Fe2 O18 S6 Sr3 [R-3c] by ML-r²SCAN+U => largest phonon frequency in the Brillouin zone 1073 cm^-1
Tl2AcYTe4 [P2/m] by ML-r²SCAN+rVV10 shifted to the HSE06 gap => refractive index at 589 nm 3.3
Co2 F1 O4 P1 [P21/m], at 300 K by ML-r²SCAN+U => heat capacity at constant volume (C_v) 2.6 MJ/(m³ K)
Fe2 I2 O1 S2 Sn2 [I4/mmm] by ML-DFT-r2SCAN => slope of ln(magnetic moment) vs. ln(volume) 0.1
HfTiZn2 [P4/mmm] by ML-DFT-r2SCAN => CIE L* 79
Ba3 O1 Te2 [P-3m1] by ML-r²SCAN+rVV10 shifted to the HSE06 gap => direct optical absorption coefficient α at λ = 589 nm 0 per μm
Ba1 F5 Mn1 [Pmm2] by ML-DFT-HSE06 => n 1.56
AlSb(110)/PdCu3 interface by ML-r²SCAN with HSE06 band edges (remark: this method failed a lab check) => Φ_Bp 0.6 eV